Predictions of a model fitted to DFT for materials that may not exist.

At the ML model of the study of a defect (r²SCAN+rVV10, against HSE06's band edges) level, chlorine-site europium (EuCl) in vacancy-ordered double perovskite Cs2HfCl6 (remark: further charges may be stable) shows a defect formation energy at mid-gap under the most favorable growth conditions of 1.30 eV.

According to ML-r²SCAN+rVV10 with HSE06 band edges, interstitial H in Rb5Nb2S4Cl9 (Immm) (in the growth that favours it most) (remark: further charges may be stable) has an E_form (E_F at midgap) of 1.48 eV.

At the ML-r²SCAN with HSE06 band edges level, zinc-site chromium (CrZn) in orthorhombic strontium zinc oxide SrZnO2 (Pnma, orthorhombic) (under the most favorable growth conditions for the defect) (remark: further charges may be stable) shows an E_form (E_F at midgap) of 0.18 eV.

According to ML-r²SCAN with HSE06 band edges, a gold vacancy (VAu) in tetragonal strontium calcium gold antimonide SrCaAuSb (P4/nmm, tetragonal) (under the most favorable growth conditions for the defect) (remark: further charges may be stable) has an E_form (E_F at midgap) of 0.41 eV.

At the ML-r²SCAN with HSE06 band edges level, Li vacancy in NaLiZnTe2 (I-4m2) (in the growth that favours it most) (remark: further charges may be stable) shows an E_form (E_F at midgap) of -0.04 eV.

According to ML-r²SCAN with HSE06 band edges, oxygen-site chlorine (ClO) in monoclinic lanthanum tantalum oxide LaTaO4 (P21/c, monoclinic) (under the most favorable growth conditions for the defect) (remark: further charges may be stable) has an E_form (E_F at midgap) of 0.29 eV.

According to ML-r²SCAN with HSE06 band edges, a tellurium vacancy (VTe) in monoclinic barium strontium calcium telluride Ba3Sr2CaTe6 (C2/m, monoclinic) (under the most favorable growth conditions for the defect) (remark: further charges may be stable) has an E_form (E_F at midgap) of -0.29 eV.

According to ML-r²SCAN+rVV10 with HSE06 band edges, Ba vacancy in BaGeS3 (Pnma) (in the growth that favours it most) (remark: further charges may be stable) has an E_form (E_F at midgap) of 1.33 eV.

According to ML-r²SCAN with HSE06 band edges, magnesium-site aluminum (AlMg) in cubic magnesium manganese carbide Mg3MnC2 (P213, cubic) (under the most favorable growth conditions for the defect) (remark: further charges may be stable) has an E_form (E_F at midgap) of 0.46 eV.

According to an ML model of the study of a defect (r²SCAN, against HSE06's band edges, with one trapped carrier's self-interaction removed), the nickel self-interstitial (Ni_i) in orthorhombic nickel titanium oxide Ni2TiO4 (Imma, orthorhombic) (remark: further charges may be stable) has a defect formation energy at mid-gap under the most favorable growth conditions of 0.91 eV.

At the ML model of the study of a defect (r²SCAN, against HSE06's band edges, with one trapped carrier's self-interaction removed) level, manganese at an interstitial site (Mn_i) in rhombohedral ZnGeO3 (R-3, rhombohedral) (remark: further charges may be stable) shows a defect formation energy at mid-gap under the most favorable growth conditions of 0.39 eV.

At the ML-r²SCAN with HSE06 band edges level, hydrogen at an interstitial site (H_i) in monoclinic Ag2MgSiSe3S (Cm, monoclinic) (under the most favorable growth conditions for the defect) (remark: further charges may be stable) shows an E_form (E_F at midgap) of 1.63 eV.

At the ML-r²SCAN with HSE06 band edges level, a molybdenum vacancy (VMo) in orthorhombic ZnMoTeO6 (P21212, orthorhombic) (under the most favorable growth conditions for the defect) (remark: further charges may be stable) shows an E_form (E_F at midgap) of 4.67 eV.

At the ML model of the study of a defect (r²SCAN+rVV10, against HSE06's band edges) level, germanium-site indium (InGe) in tetragonal Li2MgGeSe4 (I-4, tetragonal) (remark: further charges may be stable) shows a defect formation energy at mid-gap under the most favorable growth conditions of 0.37 eV.

According to ML-r²SCAN with HSE06 band edges, antimony-site aluminum (AlSb) in monoclinic Bi2SbIrW2O12 (C2/c, monoclinic) (under the most favorable growth conditions for the defect) (remark: further charges may be stable) has an E_form (E_F at midgap) of 1.54 eV.

According to ML-r²SCAN with HSE06 band edges, a silicon vacancy (VSi) in triclinic SrAlSiAs3 (P1, triclinic) (under the most favorable growth conditions for the defect) (remark: further charges may be stable) has an E_form (E_F at midgap) of 1.43 eV.

According to ML-r²SCAN+rVV10 with HSE06 band edges, arsenic-site scandium (ScAs) in orthorhombic magnesium zinc arsenide MgZnAs4 (P2221, orthorhombic) (under the most favorable growth conditions for the defect) (remark: further charges may be stable) has an E_form (E_F at midgap) of 3.28 eV.

According to an ML model of the study of a defect (r²SCAN, against HSE06's band edges), hydrogen at an interstitial site (H_i) in orthorhombic thulium aluminum oxide Tm3AlO6 (Cmc21, orthorhombic) (remark: further charges may be stable) has a defect formation energy at mid-gap under the most favorable growth conditions of 1.41 eV.

According to an ML model of the study of a defect (r²SCAN+rVV10, against HSE06's band edges, with one trapped carrier's self-interaction removed), zinc-site bismuth (BiZn) in monoclinic cadmium zinc selenide CdZn2Se3 (Cc, monoclinic) (remark: further charges may be stable) has a defect formation energy at mid-gap under the most favorable growth conditions of 1.09 eV.

At the ML-r²SCAN with HSE06 band edges level, antisite barium on the silver sublattice (BaAg) in monoclinic barium yttrium silver sulfide Ba2YAg5S6 (C2/m, monoclinic) (under the most favorable growth conditions for the defect) (remark: further charges may be stable) shows an E_form (E_F at midgap) of 1.89 eV.

According to ML-r²SCAN with HSE06 band edges, the phosphorus self-interstitial (P_i) in triclinic C10H19N2O5P (P-1, triclinic) (under the most favorable growth conditions for the defect) (remark: further charges may be stable) has an E_form (E_F at midgap) of 5.23 eV.

At the ML-r²SCAN with HSE06 band edges level, Br on Se's site in CuAl3P2Se2 (P-4m2) (in the growth that favours it most) (remark: further charges may be stable) shows an E_form (E_F at midgap) of 1.29 eV.

At the ML-r²SCAN with HSE06 band edges level, N on Sb's site in CaZn2Sb2 (Pnma) (in the growth that favours it most) (remark: further charges may be stable) shows an E_form (E_F at midgap) of 1.87 eV.

At the ML-r²SCAN with HSE06 band edges level, phosphorus-site carbon (CP) in γ-MnP4 (under the most favorable growth conditions for the defect) (remark: further charges may be stable) shows an E_form (E_F at midgap) of 1.96 eV.

According to ML-r²SCAN+rVV10 with HSE06 band edges, antisite tellurium on the antimony sublattice (TeSb) in triclinic LaScSb2Te6 (P-1, triclinic) (under the most favorable growth conditions for the defect) (remark: further charges may be stable) has an E_form (E_F at midgap) of 0.79 eV.

At the ML-r²SCAN with HSE06 band edges level, a cadmium vacancy (VCd) in tetragonal Cd2GeTe4 (P-42m, tetragonal) (under the most favorable growth conditions for the defect) (remark: further charges may be stable) shows an E_form (E_F at midgap) of 0.94 eV.

At the ML-r²SCAN with HSE06 band edges level, an aluminum vacancy (VAl) in cubic indium aluminum antimonide InAl3Sb4 (P-43m, cubic) (under the most favorable growth conditions for the defect) (remark: further charges may be stable) shows an E_form (E_F at midgap) of 2.11 eV.

At the ML-r²SCAN with HSE06 band edges level, zinc-site cobalt (CoZn) in triclinic Ba9Sr3Zn8Ge2Te6O42 (P-1, triclinic) (under the most favorable growth conditions for the defect) (remark: further charges may be stable) shows an E_form (E_F at midgap) of -0.15 eV.

According to ML-r²SCAN with HSE06 band edges, yttrium-site copper (CuY) in monoclinic yttrium niobium oxide YNbO4 (C2/c, monoclinic) (under the most favorable growth conditions for the defect) (remark: further charges may be stable) has an E_form (E_F at midgap) of 1.11 eV.

According to ML-r²SCAN with HSE06 band edges, calcium-site scandium (ScCa) in triclinic CaSi2O5 (under the most favorable growth conditions for the defect) (remark: further charges may be stable) has an E_form (E_F at midgap) of 0.23 eV.

At the ML-r²SCAN with HSE06 band edges level, lithium at an interstitial site (Li_i) in orthorhombic bismuth chromium oxide Bi2CrO6 (Aea2, orthorhombic) (under the most favorable growth conditions for the defect) (remark: further charges may be stable) shows an E_form (E_F at midgap) of 0.13 eV.

At the ML model of the study of a defect (r²SCAN, against HSE06's band edges) level, interstitial H in Cu2InAlSe4 (I-4) (remark: further charges may be stable) shows a defect formation energy at mid-gap under the most favorable growth conditions of 1.73 eV.